crystal	symmetry	system	method	electron affinity [eV]
AgBa3IrO6	P1	(1 0 -1) slab, from the bulk band edges	ML-r2SCAN	2.41